Predictions of a model fitted to DFT for real and hypothetical materials (not first-principles results).

ML-r²SCAN+rVV10 run on amorphous Ge16Sn14Te70 (remark: a learned potential made the glass) finished: Young's modulus (Y) = 22.7 GPa
ML-r²SCAN+rVV10 run on amorphous Ti0.61Zr0.35Ta0.04O2.02 (remark: a learned potential made the glass) finished: Young's modulus (Y) = 128 GPa